At the ML-r2SCAN+D3 level, amorphous Ge47Te18Ta10Se25 (remark: a learned potential made the glass) shows an energy of formation of -0.17 eV atom⁻¹.
According to ML-r2SCAN+D3, a-As21Ge24S55 (remark: a learned potential made the glass) has an energy of formation of -0.17 eV atom⁻¹.
At the ML-r²SCAN level, amorphous Sb oxynitride with 35% N (remark: a learned potential made the glass) shows an energy of formation of -1.12 eV atom⁻¹.
At the ML-r²SCAN level, amorphous 85.1SiO2–12.1Sc2O3–2.9La2O3 (mol%) (remark: a learned potential made the glass) shows an energy of formation of -3.09 eV atom⁻¹.